Values estimated by a neural network for possibly hypothetical materials (not calculations).

Formula	Space group	Method	Mean vibrational frequency [cm-1]
Fe2Ge3O8	C2/m	ML-r²SCAN+U	402
C2Ti3O8	Pmn2_1	ML-r²SCAN+U	509
KPbIO6	P6_322	ML-r2SCAN	350
Sc3CoGaS7	P-1	ML-r2SCAN	219
GeTa2O6	R3m	ML-r2SCAN	350
Sn4Te3Se	R-3	ML-r²SCAN+rVV10	84
RbEuSiO4	P-3m1	ML-r²SCAN+rVV10	369
BaAsIrO6	P312	ML-r2SCAN	371
LiBa4Sb3O12	Im-3m	ML-r2SCAN	298
RhGeTe	P213	ML-r2SCAN	158
Sr3ZnIr2O9	P6_3/mmc	ML-r2SCAN	294
Mg3MnTl2F12	R-3	ML-r²SCAN+U	260
Cu2TaF8	Ibam	ML-r2SCAN	263
GaCrSnO6	P4_2nm	ML-r²SCAN+U	386
Zr3Cd2Hg4O12	Fd-3m	ML-r2SCAN	271
CoMnHf2O6	R3	ML-r²SCAN+U	331
RbCaSbS4	P2/m	ML-r²SCAN+rVV10	181
Y2Ag2Te3Se	Cm	ML-r²SCAN+rVV10	104
AgNi8	I4/mmm	ML-r2SCAN	193
La3CoAlSe7	P6_3	ML-r2SCAN	140
HfSnSeS3	Pmn21	ML-r²SCAN+rVV10	181
double perovskite Sr2NdSbO6	-	ML-r2SCAN	300
Cs3GeF7	P4/mbm	ML-r2SCAN	223
GeBi4Se8	F-43m	ML-r²SCAN+rVV10	111
WFe2B4	Immm	ML-r2SCAN	439
MnCaTe2	R-3m	ML-r²SCAN+rVV10	115
SrBaCl4	Cmc2_1	ML-r2SCAN	127
Tl2Si(IO3)6	R-3	ML-r2SCAN	344
Mg3Te3As2P2	C2/m	ML-r²SCAN+rVV10	170
NaSr4As3O12	Fmmm	ML-r2SCAN	345
MgGa2GeP4	I-42d	ML-r2SCAN	252
CsFeH4V4O14	P-1	ML-r²SCAN+U+rVV10	592